Within an ML model of the study of adsorption in HSE06 (starting from r2SCAN's structures), the (0 0 1) surface plane of monoclinic Pt<sub>3</sub>Bi<sub>2</sub>Se<sub>2</sub> in C2/m, monoclinic is found to have an adsorption energy of O by HSE06 of 1.72 eV.